According to ML-r²SCAN+rVV10, Ag(111)/Zr-terminated CaZrO₃(010) (orthorhombic perovskite type) (remark: this method failed a lab check) has a work of separation (WoS) of 0.90 J m⁻².
According to ML-r²SCAN+rVV10, Cu(001)/Mo₅Si₃(101) (W5Si3 type) (remark: this method failed a lab check) has a work of separation (WoS) of 3.55 J m⁻².
At the ML-r²SCAN+rVV10 level, Ir(001)/CoSi(110) (FeSi type) (remark: this method failed a lab check) shows a work of separation (WoS) of 4.72 J m⁻².
At the ML-r²SCAN+rVV10 level, Pb(001)/TiN(110) (rock salt type) (remark: this method failed a lab check) shows a work of separation (WoS) of 1.54 J m⁻².